## SiO2/HfO2 (amorphous, oxide dipole layer with Zr/Te = 75/25)
ML-r2SCAN results
remark: a learned potential made the glass; this method failed a lab check; the HfO2 is largely crystalline
ΔVth: -0.308 V

## orthorhombic Ba2ZnAl2 (space group #71)
ML-r2SCAN results
formation enthalpy: -0.20 eV atom⁻¹

## In0.9375Al0.0625As0.5P0.5/Al0.5In0.5P, coherently strained to (110)-oriented GaAs
ML-HSE06 with spin–orbit coupling results
remark: this method failed a lab check
conduction-band offset (In0.5Al0.5P minus In0.9375Al0.0625As0.5P0.5): 0.42 eV

## cubic La4Cd4Ge19 (space group #217)
ML-r2SCAN results
formation enthalpy: -0.30 eV atom⁻¹

## amorphous Zr68Mg15Al11Y6 oxynitride with 56% N
ML-r²SCAN with HSE06's shift results
remark: a learned potential made the glass; this method failed a lab check
predicted Tauc optical gap: 3.06 eV

## monolayer antimonene on Ti(10-11)
ML-r²SCAN+rVV10 results
unrelaxed separation energy per unit area: 3.66 J/m²

## In2TeSe2 (space group P3c1)
ML-r²SCAN+rVV10 results
hole effective mass mh*: 0.79 m_0

## tetragonal HoRh2Sb2 (space group #139), (105) slab
ML-r2SCAN results
vacuum work function: 3.97 eV

## monolayer WSSe (S side down) on Al(100)
ML-r²SCAN+rVV10 with HSE06 band edges results
remark: this method failed a lab check
φBn: 0.51 eV

## tetragonal PdIn4 (space group #125)
ML-r2SCAN results
predicted E_gap: 0.00 eV

## KNiF3(100) with a LaCu2(10-10) overlayer
ML-r²SCAN+rVV10 with HSE06 band edges results
remark: this method failed a lab check
φBn: 2.01 eV

## monolayer arsenene on Cu(110)
ML-r²SCAN+rVV10 with HSE06 band edges results
remark: this method failed a lab check
φBn: 0.64 eV

## Ca2Zn3 (space group Im-3m)
ML-r2SCAN results
bare plasma frequency ωpl: 4.74 eV

## Cd(0001) on BeO(10−10) (wurtzite structure)
ML-r²SCAN+rVV10 with HSE06 band edges results
φBn: 4.84 eV

## RbLuO2(0001) on top of ZnSe(110)
ML-r²SCAN+rVV10 results
remark: this method failed a lab check
work of separation: 0.24 J/m²

## amorphous In0.69Si0.22Zn0.09O1.57
ML-r²SCAN+rVV10 results
remark: a learned potential made the glass
formation energy E_f: -2.06 eV atom⁻¹

## rhombohedral SrNi2SeO6 (space group #146), at T = 300 K
ML-r²SCAN+U results
phonon thermal conductivity of the isotopically pure crystal: 4.9 W/mK

## triclinic Y2Sc4S9 (space group #1)
ML-r²SCANh results
clamped-ion dielectric permittivity ε(∞): 6.58

## orthorhombic NbSbS3 (space group #62), Nb–Sb antisite pair, charge: 0
ML-r²SCAN+U results
E_f (close antisite pair): 2.72 eV

## tetragonal Mg30MnAlO32 (space group #123)
ML-HSE06 results
predicted E_gap: 1.25 eV

## Ag4MnGe2S7 (space group Cc), neutral S vacancy, S-rich
ML-r2SCAN results
ΔEf: 1.60 eV

## orthorhombic rubidium trisulfide (space group #36), (110) slab
ML-r²SCAN+rVV10 results
ionisation energy: 3.75 eV

## largely disordered BeTi on amorphous ZrO2
ML-r2SCAN results
remark: a learned potential made the glass
unrelaxed interfacial separation energy per unit area: 4.56 J/m²

## BaSe2O5 (space group Pbcn), N on O's site
ML-r²SCAN with HSE06 band edges results
remark: further charges may be stable
acceptor ionization energy (0/1-): 1.69 eV